At the ML-r²SCAN level, PdPt4Cu4 (#139) shows an ε2 at 633 nm of 19.1.
At the ML-r2SCAN+U level, MgAsO3 (#2) (at T = 300 K) shows a median group velocity of heat-carrying phonons of 3.28 km s⁻¹.
According to ML-HSE06 with spin–orbit coupling, the junction between Ge0.90625Si0.09375 and Ge0.84375Si0.15625 on a (110) GaAs substrate has a predicted band gap Eg of the first layer of 0.76 eV.
According to ML-r²SCAN, RuGe (#221) has a transverse sound velocity of 2.69 km s⁻¹.